Sr2Pt8As (space group Amm2) | ML-DFT-r2SCAN | predicted energy band gap 0.00 eV
Pt2Si on SiGe(001) | ML-DFT-r2SCAN | interfacial energy σ 0.57 J/m2
Cu2CdSnTe4(001)/CuGaS2(110) interface | ML-r²SCAN+rVV10 with HSE06 band edges | ΔEv (Cu2CdSnTe4 relative to CuGaS2) 0.79 eV
TaH6C2Sr2I3 (space group P-1) | ML-DFT-HSE06 | predicted energy band gap 2.24 eV